# Values estimated by a neural network for possibly hypothetical materials (not calculations)

ML-DFT-PBEsol run on Ru3As2 [P6_3/mmc] finished: electrical resistivity at 300 K = 32.3 μΩ-cm
ML-r2SCAN+rVV10 run on Pb3O(BO3)F [Pbcm] finished: hole effective mass = 1.92 m0
ML-r2SCAN+rVV10 run on AuAgTe6 [P-3] finished: bulk modulus = 47.7 GPa
ML-DFT-r2SCAN run on Li3Be3As2P [Cmme] finished: bulk modulus = 59 GPa